Pd3AuSb8 (R-3, no. 148) was studied in ML-DFT-r2SCAN, where its formation energy from the elements equals -0.26 eV/atom. P4/nmm SrHCl(001) on I41/a SrZnF4(112) was studied in ML-r2SCAN+rVV10 with HSE06 band edges, where its valence band offset ΔEv (positive if lower in the substrate) equals 3.56 eV. Within ML-r2SCAN with hybrid band edges, Si with an a-Zr0.7P0.3O1.31N0.56 overlayer (remark: a learned potential made the glass; this method failed a lab check) is found to have an electron barrier height of 1.09 eV. Within ML-r2SCAN+rVV10, a neutral P vacancy in K2AsP2 (Fddd) (P-rich) is found to have an energy of formation of 1.36 eV. Within ML-r2SCAN with HSE06 band edges, C vacancy in CeAl4C4 (I4/m) (in the growth that favours it most) (remark: further charges may be stable) is found to have a formation energy with the Fermi level at midgap of 0.50 eV. Within ML-r2SCAN with HSE06's shift, amorphous Ga32Zn24W23Al21 oxide (remark: a learned potential made the glass; this method failed a lab check) is found to have an estimated Tauc optical gap of 4.24 eV. ordered Hg0.75Mg0.25Te (P-43m, no. 215) was studied in ML-r2SCAN+rVV10, where its formation energy from the elements equals -0.37 eV/atom. Ni2RhCu6 (I-42m, no. 121) was studied in ML-DFT-r2SCAN, where its average linear thermal expansion coefficient at 300 K equals 12.8 ppm/°C. Within ML-r2SCAN+rVV10, lithium tetraiodozincate (Cmcm, no. 63) is found to have an incompressibility of 18.0 GPa. Ge(SO3)2 (P-3, no. 147) was studied in ML-r2SCAN+rVV10, where its shear modulus of elasticity equals 32.2 GPa. The (001) surface of Zr3WC4 (I4/mmm) was studied in ML-BEEF-vdW, on RPBE's structures, where its OH adsorption energy (BEEF-vdW) equals -0.48 eV. Within ML-r2SCAN+rVV10, a (101) slab of GaHfF7 (Pmna, no. 53) (from the bulk band edges) is found to have a VBM depth below vacuum of 11.12 eV. Within an ML model of a dielectric-dependent hybrid with spin–orbit coupling, the β-(InxGa1−x)2O3 (x = 0.25)/β-AlGaO3 heterojunction (substrate: β-Ga2O3(001)) (remark: this method failed a lab check) is found to have a valence band offset ΔEv (positive if lower in the second layer) of 0.24 eV. Within ML-DFT-r2SCAN, amorphous Hf54La27Al19 oxynitride with 18% N (remark: a learned potential made the glass) is found to have a dielectric constant κ (static) of 20.4. amorphous Zr0.82Si0.18O0.8N0.8 was studied in ML-r2SCAN+rVV10 (remark: a learned potential made the glass), where its per-atom formation energy equals -2.51 eV/atom. Mn8V3Ge8Pd4 (P1, no. 1) was studied in ML-DFT-r2SCAN, where its incompressibility equals 103 GPa. Within ML-r2SCAN+rVV10 with HSE06 band edges, YH2 (110) [Fm-3m] on InOF (100) [Fddd] (remark: this method failed a lab check) is found to have an n-type barrier height of -0.56 eV. Dy3MgAu2C12 (I-43m, no. 217) was studied in ML-DFT-r2SCAN, where its unscreened plasma frequency ωp from the r²SCAN functional equals 2.82 eV. Within ML-DFT-r2SCAN, the amorphous SiO2/HfO2 interface modified by an oxide layer of 75 at.% Ce and 25 at.% Y on a cation basis (remark: a learned potential made the glass; this method failed a lab check; the HfO2 is largely crystalline) is found to have a ΔVT of -0.459 V. Ba4Te2SeS (P2/m, no. 10) was studied in ML-r2SCAN and r2SCAN+rVV10, where its static dielectric constant equals 12.2. amorphous Ta97La3 oxide was studied in ML-r2SCAN+rVV10 (remark: a learned potential made the glass), where its elastic modulus equals 90 GPa. La2Mg4NiAu (Amm2) was studied in ML-DFT-r2SCAN, where its incompressibility equals 54 GPa. Within ML-r2SCAN+rVV10 with HSE06 band edges, AlYP2 (100) [P-4m2] [zincblende (110)] covered by BaTiO3 (11-20) [R3m], fit 3 is found to have a valence band offset ΔEv (positive if lower in the substrate) of -3.36 eV. RbMnO2 (Cmcm, no. 63) was studied in ML-r2SCAN+U, where its shear modulus of elasticity equals 21.7 GPa. ScGaO3 (Pm-3m, no. 221) was studied in ML-DFT-r2SCAN, where its electronic part of the relative permittivity at the r²SCAN level equals 5.00. Cd on K's site in K2Cd(H2Ta2O7)2·2H2O (P-1) was studied in ML-DFT-HSE06 (remark: further charges may be stable), where its charge-state transition level (+1/0) referenced to the VBM equals 4.11 eV. Within ML-r2SCAN+rVV10, amorphous Ge7Si44Te7S42 (at.%) (remark: a learned potential made the glass) is found to have a per-atom formation energy of -0.29 eV/atom. amorphous In17Te33Se20S30 (at.%) was studied in ML-r2SCAN+rVV10 (remark: a learned potential made the glass), where its mass density equals 4.89 g/cm^3. Within ML-r2SCAN+U, MnAsF5 (P21/m, no. 11) is found to have an incompressibility of 29.4 GPa. Within ML-DFT-r2SCAN, TiTa(PO4)3 (R3c, no. 161) (at 300 K) is found to have a lattice thermal conductivity without isotope scattering of 1.36 W/m-K. Within ML-DFT-PBEsol, the (111) surface of NaPd2 (Fd-3m) is found to have a surface energy σ of 1.15 J/m^2. ThMgPb (I4/mmm, no. 139) was studied in ML-r2SCAN, quasi-harmonic to first order, where its average linear CTE at 300 K (r2SCAN) equals 11.8 ppm/°C.